Surrogate-model predictions for real and hypothetical materials

[ML-HSE06+SOC] InAs₁₋ₓSbₓ (x = 0.125)/InₓAl₁₋ₓAs (x = 0.25), strained to InSb (001) (remark: this method failed a lab check): conduction band offset ΔEc (positive if lower in InAs₀.₈₇₅Sb₀.₁₂₅) = 0.7 eV
[ML-HSE06+SOC] In₀.₃₇₅Ga₀.₆₂₅As₀.₄₃₇₅P₀.₅₆₂₅/Ge, strained to GaAs (001) (remark: this method failed a lab check): conduction band offset ΔEc (positive if lower in In₀.₃₇₅Ga₀.₆₂₅As₀.₄₃₇₅P₀.₅₆₂₅) = 0.0 eV
[ML-HSE06+SOC] HgₓZn₁₋ₓS (x = 0.375)/AlAs₁₋ₓPₓ (x = 0.4375), strained to InAs (001) (remark: this method failed a lab check): conduction band offset ΔEc (positive if lower in Hg₀.₃₇₅Zn₀.₆₂₅S) = 0.6 eV
[ML-HSE06+SOC] AlAs₁₋ₓPₓ (x = 0.1875)/Si₁₋ₓGeₓ (x = 0.65625), strained to Si (001) (remark: this method failed a lab check): conduction band offset ΔEc (positive if lower in AlAs₀.₈₁₂₅P₀.₁₈₇₅) = 0.2 eV
[ML-HSE06+SOC] InₓGa₁₋ₓAs (x = 0.625)/In₀.₁₂₅Al₀.₈₇₅As₀.₈₁₂₅Sb₀.₁₈₇₅, strained to In₀.₁₂₅Al₀.₈₇₅Sb (001) (remark: this method failed a lab check): conduction band offset ΔEc (positive if lower in In₀.₆₂₅Ga₀.₃₇₅As) = 0.9 eV
[ML-HSE06+SOC] GaP/GaAs, strained to InP (001) (remark: this method failed a lab check): conduction band offset ΔEc (positive if lower in GaP) = -0.1 eV
[ML-HSE06+SOC] ZnTe/AlAs₁₋ₓSbₓ (x = 0.8125), strained to ZnTe (001) (remark: this method failed a lab check): conduction band offset ΔEc (positive if lower in ZnTe) = -0.2 eV
[ML-HSE06+SOC] In₀.₆₂₅Ga₀.₃₇₅As₀.₅P₀.₅/InₓAl₁₋ₓAs (x = 0.375), strained to GaP (001) (remark: this method failed a lab check): conduction band offset ΔEc (positive if lower in In₀.₆₂₅Ga₀.₃₇₅As₀.₅P₀.₅) = 0.1 eV
[ML-HSE06+SOC] GaSb/In0.8125Al0.1875Sb on In0.375Al0.625As(001) (remark: this method failed a lab check): conduction band offset ΔEc (positive if lower in GaSb) = -0.3 eV
[ML-HSE06+SOC] AlAs₁₋ₓPₓ (x = 0.75)/AlAs₁₋ₓPₓ (x = 0.875), strained to In₀.₁₇₅Ga₀.₈₂₅As (001) (remark: this method failed a lab check): conduction band offset ΔEc (positive if lower in AlAs₀.₂₅P₀.₇₅) = 0.0 eV
[ML-HSE06+SOC] In₀.₁₂₅Al₀.₅₆₂₅Ga₀.₃₁₂₅As/AlₓGa₁₋ₓAs (x = 0.75), strained to InP (001) (remark: this method failed a lab check): conduction band offset ΔEc (positive if lower in In₀.₁₂₅Al₀.₅₆₂₅Ga₀.₃₁₂₅As) = 0.0 eV
[ML-HSE06+SOC] Si₁₋ₓGeₓ (x = 0.59375)/Si₁₋ₓGeₓ (x = 0.21875), strained to Ge (001) (remark: this method failed a lab check): conduction band offset ΔEc (positive if lower in Si₀.₄₀₆₂₅Ge₀.₅₉₃₇₅) = -0.4 eV